Estimated by a model fitted to DFT

Q: What does ML-estimated r2SCAN give for interstitial Co [0] in Al2O3 (R-3c) (corundum)?
A: The migration barrier is 1.82 eV.

Q: What does surrogate r2SCAN give for Pd_N with a neighbouring V_N in ZrN (rock-salt)?
A: The long-range migration barrier is 3.61 eV.

Q: What does ML-predicted HSE06 give for interstitial arsenic diffusion in Cu2O (Pn-3m) (cuprite, charge +1)?
A: The migration enthalpy is 0.65 eV.

Q: What does ML-predicted r2SCAN give for Br in interstitial configuration with charge +3 in hexagonal La2O3?
A: The long-range migration barrier is 1.51 eV.

Task: estimate the ML-predicted r2SCAN result for diffusing Fe interstitials carrying total charge +3 in SiC (F-43m) (3C).
Answer: kinetic barrier to long-range diffusion 2.85 eV

Q: What does ML-predicted r2SCAN give for C on the O site paired with a O vacancy in charge state 0 in GeO2 (rutile)?
A: The migration enthalpy is 2.82 eV.

Q: What does surrogate r2SCAN give for the Fe_Zn–V_Zn complex carrying total charge -2 in ZnSe (F-43m) (zinc-blende)?
A: The migration energy is 1.42 eV.

Task: estimate the ML-estimated r2SCAN result for C on the O site paired with a O vacancy [0] in BeO (wurtzite).
Answer: diffusion barrier 3.31 eV

Task: estimate the surrogate r2SCAN result for H_i(-1) in Ga2O3 (C2/m) (β-phase).
Answer: migration barrier 1.03 eV

Task: estimate the estimated r2SCAN result for interstitial W atoms [+6] in zinc-blende GaP.
Answer: hopping barrier for long-range diffusion 2.67 eV

Task: estimate the estimated r2SCAN result for Si on interstitial sites in the +4 charge state in zinc-blende AlAs.
Answer: diffusion barrier 1.92 eV

Q: What does ML-estimated r2SCAN give for Al migration by the interstitial mechanism in InP (F-43m) (zinc-blende, charge +3)?
A: The activation energy for migration is 1.47 eV.